Neural-network predictions for materials that may not exist

compound & space group & case & method & remark & result \\
\hline
1L GaS contacted by Ag(111) & - & - & ML-r²SCAN+rVV10 with HSE06 band edges & this method failed a lab check & n-type barrier height 0.46 eV \\
Sc3SbO7 & Cmcm & - & ML-r²SCAN, quasi-harmonic to first order & - & α$_V$/3 at 300 K (r2SCAN) 7.6 ppm/K \\
SrSi2 & Pnma & (102) surface & ML-r2SCAN & - & E$_{vac}$ − E$_{VBM}$ 3.49 eV \\
SrNi3O4 & Cmmm & - & ML-r2SCAN & - & electron effective mass 1.45 mₑ \\
tantalum disulfide (TaS$_2$) & R3m, rhombohedral & S vacancy diffusion, path: the easiest & ML-r²SCAN+rVV10 on a learned potential's paths & - & E$_{mig}$ 1.25 eV \\
Ba2LaAg3O6 & P4/mmm & - & ML-r²SCAN+rVV10 & - & bulk modulus B 98 GPa \\
SZrN$_2$(100) surface & Pna2$_1$, orthorhombic & from the bulk band edges & ML-HSE06 & - & E$_{vac}$ − E$_{VBM}$ 6.05 eV \\
Te$_3$SeO$_8$(001) (P-1) on CaGeN$_2$(110) (I-42d) & - & - & ML-r²SCAN+rVV10 with HSE06 band edges & - & ΔE$_v$ (Te$_3$SeO$_8$ relative to CaGeN$_2$) -1.27 eV \\
zinc phosphide (Zn$_3$P$_2$) & P2$_1$3, cubic & - & ML-r²SCAN+rVV10 & - & bulk modulus B 79 GPa \\
La$_3$PdAl$_3$ & C2/m, monoclinic & - & ML-r2SCAN & - & bulk modulus B 53 GPa \\
CaO(100) (Fm-3m) on NaLuS$_2$(10-14) (R-3m) & - & - & ML-r²SCAN+rVV10 with HSE06 band edges & - & ΔE$_v$ (CaO relative to NaLuS$_2$) -1.23 eV \\
Ti3Bi & I4/mcm & - & ML-r2SCAN & - & resistivity ρ at 300 K 139 μΩ·cm \\
SrPt2O3 & I41/amd & (110) surface, from the bulk band edges & ML-r2SCAN & - & E$_{vac}$ − E$_{VBM}$ 4.63 eV \\
CoPdF$_6$(10-11) surface & R-3, rhombohedral & from the bulk band edges & ML-HSE06 & - & E$_{vac}$ − E$_{VBM}$ 9.74 eV \\
Ag2ZnSnS4 & I-42m & at 300 K & ML-r2SCAN & - & lattice thermal conductivity without isotope scattering 1.25 W m⁻¹ K⁻¹ \\
Li2SiAs2 & Ibam & (011) surface & an ML model of the study of adsorption in HSE06 (starting from r²SCAN's structures) & - & HSE06 adsorption energy of O -0.11 eV \\